Machine-learning estimates, not calculations

We ran surrogate HSE06 on S on N's site next to interstitial Cu in wurtzite GaN in P63mc (remark: shallow levels aren't counted) and found that its transition level above valence band (+2/0) is 2.57 eV.
When the complex formed by a substitutional Ta impurity at the Hf site and a substitutional Na impurity at the Hf site in monoclinic hafnium oxide in No. 14 is calculated with ML-HSE06 (remark: shallow levels aren't counted), the transition level above valence band (0/-2) is 1.39 eV.